formula	space group	theory	maximum ρλ over the transport axes [×10⁻¹⁶ Ω m²]
La₄YS₅	R3̄m	ML-r2SCAN+rVV10	14.8